Within ML-r²SCAN+D3, a-As0.24Sb0.08Te0.35Se0.33 (remark: a learned potential made the glass) is found to have an energy of formation of 0.02 eV atom⁻¹.
La2CaGa (space group P21/m) was studied in ML-r²SCAN+rVV10, where its heat of formation equals -0.32 eV atom⁻¹.
ordered ZnSn0.5Ge0.5P2 (space group I-4) was studied in ML-r²SCAN, where its high-frequency dielectric constant equals 10.5.
Within an ML model of a dielectric-dependent hybrid + SOC, the junction between β-Al1.25In0.25Ga0.5O3 and β-Al1.25Ga0.75O3 (substrate: β-In0.5Ga1.5O3(010)) (remark: this method failed a lab check) is found to have a conduction-band edge of β-Al1.25Ga0.75O3 above that of β-Al1.25In0.25Ga0.5O3 of 0.44 eV.
the junction between β-In0.25Ga1.75O3 and β-Al0.5In0.5GaO3 (substrate: β-In0.5Ga1.5O3(−201)) was studied in an ML model of a dielectric-dependent hybrid + SOC (remark: this method failed a lab check), where its conduction-band edge of β-Al0.5In0.5GaO3 above that of β-In0.25Ga1.75O3 equals 0.26 eV.
Si(110) with a ScCo overlayer, with interfacial Ga was studied in ML-r²SCAN, where its areal energy density of the interface equals -0.11 J/m2.
Ir3W2Ru (space group Cmmm) was studied in ML-r²SCAN, where its shear modulus of elasticity equals 208 GPa.
The (10-17) surface of Ag3TaTe3Se (space group R3m) was studied in an ML model of the study of adsorption in HSE06+D4 (starting from r²SCAN's structures), where its ΔE_ads of S (HSE06-D4) equals 0.09 eV.
Substitutional nitrogen on the oxygen site (N_O) in Sr9Cu2Zn4O14 (space group C2/m) (at the chemical potential limit most favorable to the defect) was studied in ML-r²SCAN with HSE06 band edges (remark: further charges may be stable), where its formation energy with the Fermi level at midgap equals 3.65 eV.
A neutral Ga vacancy in CaIrIn2Ga2 (space group Pmma) (Ga-rich) was studied in ML-r²SCAN, where its E_f equals 1.47 eV.
Within ML-HSE06 + SOC, the junction between Al0.75Ga0.25P and In0.3125Al0.6875P (substrate: AlP(001)) (remark: this method failed a lab check) is found to have a conduction-band edge of In0.3125Al0.6875P above that of Al0.75Ga0.25P of -0.03 eV.
Within ML-r²SCAN+U, Ca2AlCu4MoO7 (space group Cc) is found to have an electron band mass of 0.90 mₑ.